Values estimated by a neural network (not first-principles results)

crystal & symmetry & method & photon energy at which the direct absorption coefficient reaches 1 μm⁻¹ [eV] \\
\hline
Mn$_{3}$Cr$_{2}$Si$_{3}$O$_{12}$ garnet & - & ML-r²SCAN+U shifted to the HSE06 gap & 4.89 \\
Rb2NaAgRhF7 & Fm-3m & ML-r²SCAN shifted to the HSE06 gap + spin-orbit coupling & 4.41 \\
Ba$_{6}$Sn$_{4}$As$_{7}$P & C2/c & ML-r²SCAN+rVV10 shifted to the HSE06 gap & 1.29 \\
CsK(HCl$_{2}$)$_{2}$ & I222 & ML-r²SCAN shifted to the HSE06 gap & 6.91 \\
LaAgTeS & P6$_{3}$/m & ML-r²SCAN+rVV10 shifted to the HSE06 gap & 2.04 \\
ScTl$_{3}$Fe$_{5}$O$_{2}$F$_{14}$ & P$\bar{3}$1c & ML-r²SCAN+U shifted to the HSE06 gap & 3.24 \\
Ga$_{2}$O$_{2}$(SeO$_{3}$) & P1 & ML-r²SCAN+rVV10 shifted to the HSE06 gap & 5.18 \\
KPdBr$_{3}$ & Ibam & ML-r²SCAN+rVV10 shifted to the HSE06 gap & 2.90 \\
Sn$_{2}$PuO$_{6}$ & Pnnm & ML-r²SCAN+U shifted to the HSE06 gap & 3.08 \\
CdPdAg$_{2}$F$_{8}$ & C2/m & ML-r²SCAN+rVV10 shifted to the HSE06 gap & 2.11 \\
C$_{8}$H$_{12}$Hf$_{2}$O$_{4}$S$_{2}$Zn & P2$_{1}$ & ML-r²SCAN+rVV10 shifted to the HSE06 gap & 4.57 \\
Ca2CuCl6 & P21/c & ML-r²SCAN+rVV10 shifted to the HSE06 gap & 3.00 \\
LiTl$_{2}$FeF$_{6}$ & P$\bar{1}$ & ML-r²SCAN+U shifted to the HSE06 gap & 4.11 \\
Ca$_{2}$La$_{3}$PaN$_{6}$ & C2/m & ML-r²SCAN shifted to the HSE06 gap & 1.72 \\
C2F4O12 & P-1 & ML-r²SCAN+rVV10 shifted to the HSE06 gap & 6.96 \\
Cu$_{2}$CdO$_{4}$ & I4$_{1}$/amd & ML-r²SCAN+U shifted to the HSE06 gap & 2.65 \\